These notes report only estimates from a machine-learned model of what the named methods would give, not calculations or measurements. Some random noise has been added.

Our ML-estimated r²SCAN+rVV10 estimate of the separation energy per unit area (after relaxation, impurity kept on the side that minimizes the energy) for Cd(0001) on ZrC(001) with P at a coverage of 0.60 ML between them (remark: this method has passed no lab check, and failed one on pairs that react) is 0.58 J m-2.
We consider the Pd(001)/corundum-structured Al$_{2}$O$_{3}$(11$\bar{2}$0) junction incorporating 5.6 atoms of F per square nanometre (remark: this method failed a lab check: a work of adhesion's change between two substrates), for which the ML-estimated r²SCAN+rVV10 separation energy per unit area (after relaxation, impurity kept on the side that minimizes the energy) is 2.3 J m-2.
Q: What is the ML-estimated r2SCAN film-substrate work of separation (including relaxation, with the impurity remaining on the surface where it is more stable) for a layer of TiN(001) on a substrate of PtSi(111) with 1/3 ML of S sandwiched between them (remark: not checked against measurements)? A: about 0.9 J m-2.
The ML-estimated r2SCAN relaxed work of separation for Au(111) deposited over 0.60 ML of N on TaSi$_{2}$(10$\bar{1}$1) (remark: not checked against measurements) is 1.09 J m-2.
Using ML-estimated r2SCAN, we find that the impurity-modified work of separation for a film of Co(0001) on MoSi$_{2}$(001) with 8.2 atoms of Cr per square nanometre at the interface (remark: not checked against measurements) is 4.3 J m-2.
The ML-estimated r²SCAN+rVV10 relaxed work of adhesion for the W(110)/YAlO$_{3}$(010) interface after the addition of F impurities at 9.1e14 cm⁻² (remark: this method failed a lab check: a work of adhesion's change between two substrates) is 2.9 J m-2.
For the Tl(0001)-on-W$_{2}$C(111) interface carrying 1.1e15 F atoms per square centimetre (remark: this method has passed no lab check, and failed one on pairs that react), the interfacial work of separation at the ML-estimated r²SCAN+rVV10 level of theory is about 1.12 J m-2.
As for the Al$_{3}$Sc(111)/α-cristobalite-structured SiO$_{2}$(001) boundary decorated with 5.6 B atoms per square nanometre (remark: this method failed a lab check: a work of adhesion's change between two substrates), the relaxed work of separation (impurity left on the energetically preferred surface) with ML-estimated r²SCAN+rVV10 comes out at about 1.33 J m-2.
With the ML-estimated r²SCAN+rVV10 functional, the film-substrate work of separation (including relaxation, with the impurity remaining on the surface where it is more stable) for Sn(100)/C49-structured TiSi$_{2}$(010) with 13.3 F atoms per square nanometre between film and substrate (remark: this method has passed no lab check, and failed one on pairs that react) works out to 0.6 J m-2.
For a system consisting of the Be(0001)/KBr(110) junction incorporating 7.2 atoms/nm² of Cl (remark: not checked against measurements), the ML-estimated r2SCAN relaxed interfacial work of separation is 0.0 J m-2.
